Estimates only: a machine-learned model predicted what each named method would give, and no value below is a calculation or measurement. Some random noise has been added.

Entry for the Ag(111)/α-cristobalite-type SiO$_{2}$(101) interface with 7.3 Cl atoms per square nanometre (remark: not checked against measurements): estimated r²SCAN work of adhesion (energy per area to part the interface into relaxed surfaces, leaving the impurity where the energy is lower) = about 0.02 J/m².
Based on estimated r²SCAN+rVV10, the relaxed work of separation for the Rh(111)-on-OsO$_{2}$(101) interface carrying C at an areal density of 10.2 nm^-2 (remark: this method has passed no lab check, and failed one on pairs that react) is estimated at 2.5 J/m².
Q: What is the estimated r²SCAN energy of segregation (dopant at the optimal interface site minus dopant in the semiconductor) for a substitutional Te atom at an interface site in the Hf$_{2}$Pd (relaxed from COD 1522586)/Si(001) stack (remark: an idealized interface)? A: -2.29 eV.
Going by estimated r²SCAN, the dopant segregation energy (positive if the dopant prefers the semiconductor interior to every interface site) for an extra Mn atom between lattice sites where Er$_{5}$Si$_{3}$ meets SiGe(001) (remark: an idealized interface) should be about -2.3 eV.
With estimated HSE06, the pairing energy (neutral defects, energy released on pairing) for a vacancy of Ge next to Sr on Si's site in zinc-blende SiGe (F-43m, an ordered alloy) is 2.82 eV.
